These calculated values have been blurred a little, so none is exact.

Q: What is the approximate DFT-HSE06 segregation energy (from the interior of Si) for the Ge/Si(111) heterostructure with an interfacial Ge or Si atom replaced by Al (incorporated dose: 1.95x10^14 at/cm2)? A: -0.57 eV.
For a system consisting of the Ge/Si(111) heterostructure with an interfacial Ge or Si atom replaced by Sn (incorporated dose: 0.65x10^14 at/cm2), the approximate DFT-r2SCAN segregation energy (from the interior of Si) is about -0.05 eV.
Using approximate DFT-HSE06, we find that the segregation energy (from the interior of Ge) for Mg_Ge or Mg_Si at the Ge/Si$_{0.25}$Ge$_{0.75}$(001) heterointerface (incorporated dose: 1.59x10^14 at/cm2) (remark: the alloy is an ordered stand-in) is about -0.03 eV.
Note on the In$_{0.5}$Al$_{0.5}$P/In$_{0.5}$Ga$_{0.5}$P(001) heterojunction with an interfacial O_P defect (incorporated dose: 1.55x10^14 at/cm2): segregation energy (from the interior of In0.5Ga0.5P) with approximate DFT-HSE06 is -0.89 eV.
When Sb in place of As at the interface of Al0.5Ga0.5As on GaAs(001) (0.78×10¹⁴ per cm²) is treated with approximate DFT-r2SCAN, the segregation energy (from the interior of Al0.5Ga0.5As) is -0.2 eV.
For the In$_{0.5}$Al$_{0.5}$As/In$_{0.5}$Ga$_{0.5}$As(001) heterojunction with an interfacial S_As defect (incorporated dose: 0.72x10^14 at/cm2), the approximate DFT-r2SCAN segregation energy (from the interior of In0.5Ga0.5As) is about 0.09 eV.
The value we adopt for the approximate DFT-HSE06 segregation energy (from the interior of In0.5Ga0.5P) of F_i at the In$_{0.5}$Ga$_{0.5}$P/GaAs(001) heterointerface (incorporated dose: 1.56x10^14 at/cm2) is -0.3 eV.
Entry for the Si/Si$_{0.75}$Ge$_{0.25}$(001) heterostructure with Bi replacing an interfacial Ge or Si atom (incorporated dose: 0.83x10^14 at/cm2) (remark: the alloy is an ordered stand-in): approximate DFT-r2SCAN segregation energy (from the interior of Si0.75Ge0.25) = 0.0 eV.
Our approximate DFT-HSE06 estimate of the segregation energy (from the interior of In0.5Al0.5P) for an interfacial Mg impurity occupying the Al, Ga or In site in the In$_{0.5}$Al$_{0.5}$P-on-In$_{0.5}$Ga$_{0.5}$P(001) heterostructure (incorporated dose: 1.55x10^14 at/cm2) is -0.12 eV.
For the segregation energy (from the interior of Ge) of the GaAs/Ge(001) heterojunction with Li incorporated interstitially at the interface (incorporated dose: 0.78x10^14 at/cm2), approximate DFT-r2SCAN yields about -0.1 eV.
For reference, the approximate DFT-HSE06 segregation energy (from the interior of In0.5Ga0.5P) for Cd substituting for Ga or In at the In$_{0.5}$Ga$_{0.5}$P/GaAs(001) interface (incorporated dose: 1.56x10^14 at/cm2) is about -0.2 eV.
Within the approximate DFT-HSE06 approximation, the segregation energy (from the interior of Si0.75Ge0.25) for Be_Ge or Be_Si at the Si$_{0.75}$Ge$_{0.25}$/Si(110) interface (incorporated dose: 1.19x10^14 at/cm2) (remark: the alloy is an ordered stand-in) takes the value 0.0 eV.
Note on the In$_{0.25}$Ga$_{0.75}$N/GaN(0001) heterojunction with an interfacial P_N defect (incorporated dose: 2.85x10^14 at/cm2): segregation energy (from the interior of GaN) with approximate DFT-HSE06 is -0.39 eV.
The approximate DFT-HSE06 segregation energy (from the interior of Si) for the Si/Si$_{0.75}$Ge$_{0.25}$(001) heterostructure with Al replacing an interfacial Ge or Si atom (incorporated dose: 1.66x10^14 at/cm2) (remark: the alloy is an ordered stand-in) is about -0.09 eV.
Q: What is the approximate DFT-HSE06 segregation energy (from the interior of AlAs) for Se in place of As at the interface of AlAs on GaAs(001) (1.56×10¹⁴ per cm²)? A: 0.1 eV.
The approximate DFT-r2SCAN data give the segregation energy (from the interior of Ge) for the Ge/Si(110) heterostructure with an interfacial Ge or Si atom replaced by Sn (incorporated dose: 0.8x10^14 at/cm2) as -0.04 eV.
